ML-DFT-HSE06 gives Li on Cd's site in Rh2CdSiS4 (Pmn21) (remark: further charges may be stable) a transition level above valence band (0/-1) of 0.09 eV.
ML-r2SCAN+rVV10 with HSE06 band edges predicts that a film of rhombohedral SrCN2 (01-12) on cubic GaAs (111)B has a valence offset (film less substrate) of -1.94 eV.
ML-r2SCAN+rVV10 predicts that amorphous Ti66Al18Zr10Nb6 oxide (remark: a learned potential made the glass) has a formation energy of -3.30 eV/atom.
ML-r2SCAN+rVV10 with HSE06 band edges gives a film of cubic Mg3NF3 (100) on rhombohedral CuRhO2 (10-14) a valence offset (film less substrate) of -1.08 eV.
ML-DFT-r2SCAN predicts that RhPtGe (F-43m) has a bulk modulus of 210 GPa.
ML-r2SCAN+rVV10 gives PS5Cl (P1) a hole mass of 2.24 m_e.
ML-r2SCAN+rVV10 predicts that the CaBi2O4 (131) surface (C2/m) (from the bulk band edges) has an ionization potential of 5.20 eV.
ML-DFT-r2SCAN predicts that C6H9AsO6 (R3c) has a formation energy of -0.61 eV per atom.
ML-DFT-HSE06 gives the point defect V_O in Sr2AcHO3 (P3m1) (remark: further charges may be stable) a transition level above valence band (+1/0) of 3.66 eV.
ML-HSE06 with spin–orbit coupling gives the junction between InxGa1−xAs (x = 0.6875) and MgS grown on AlSb(001) (remark: this method failed a lab check) a hole barrier from the first layer into the second of 2.04 eV.
ML-r2SCAN+rVV10 predicts that amorphous Si52Ba33Ti15 oxide (remark: a learned potential made the glass) has a density of 3.76 g/cm³.
ML-r2SCAN+rVV10 predicts that tetragonal Mo3B2 (100) grown on tetragonal MgF2 (100) (remark: this method failed a lab check) has a work of separation of 0.87 J/m².
ML-r2SCAN with HSE06 band edges gives the point defect H_i in C54 RuAl2 (in the growth that favours it most) (remark: further charges may be stable) a formation energy with Fermi level in mid gap of 1.80 eV.
ML-DFT-r2SCAN gives Ge solute in Ni at 400 K a free energy of segregation to grain boundaries of -0.39 eV.
ML-r2SCAN with HSE06 band edges predicts that Sc on Al's site in TlAlGeS3 (P21/m) (remark: further charges may be stable) has a transition level above valence band (0/-1) of 1.18 eV.
ML-r2SCAN with HSE06 band edges predicts that TaNi2 on Ge(001) (remark: this method failed a lab check) has an electron barrier of 0.56 eV.
ML-DFT-HSE06 predicts that the Ba2YGaO5 (100) surface (Cmc2_1) (from the bulk band edges) has an ionization potential of 5.15 eV.
ML-DFT-r2SCAN gives Sr2MgPd4Al3 (P-4m2) a plasma frequency of 4.83 eV.
ML-DFT-r2SCAN gives the SrYNi2P2 (0001) surface (P-3m1) a surface energy of 1.36 J/m².
ML-DFT-r2SCAN gives HfTi2V (P4/mmm) a bulk modulus of 102 GPa.
ML-DFT-r2SCAN gives BTi4N5 (Cmcm) a resistivity at 300 K of 37.3 μΩ cm.
ML-DFT-r2SCAN gives La2PtSn6 (Amm2) a bulk modulus of 66 GPa.
ML-r2SCAN+rVV10 with HSE06 band edges gives BaWO4 (101) (scheelite type) with an Au (001) overlayer an electron barrier of 3.65 eV.
ML-r2SCAN+rVV10 predicts that Mg3Pu4Se8Br6 (P312) has a predicted band gap of 0.34 eV.
ML-DFT-r2SCAN predicts that the MgPt3B (101) surface (I4/mcm) has a work function of 4.76 eV.
ML-r2SCAN, from the Fermi surface gives As2GeS2 (R-3m) a mean plasma frequency of 1.94 eV.
ML-DFT-r2SCAN gives the VFe4Co (01-11) surface (P3m1) a surface energy of 2.78 J/m².
ML-DFT-r2SCAN gives MgInRu (Imma) a bulk modulus of 107 GPa.
ML-DFT-r2SCAN predicts that BaIr2Ga3 (Cmcm) has a predicted band gap of 0.00 eV.
ML-r2SCAN+rVV10 predicts that CaF2 (110) (fluorite type) with a Cu (111) overlayer (remark: this method failed a lab check) has a work of separation of 0.48 J/m².
ML-DFT-r2SCAN gives LaSi2/Ge (111) an interface energy of -0.14 J/m².
ML-HSE06 with spin–orbit coupling predicts that the junction between GaAs1−xPx (x = 0.8125) and AlxGa1−xAs (x = 0.125) grown on InP(001) (remark: this method failed a lab check) has a hole barrier from the first layer into the second of -0.09 eV.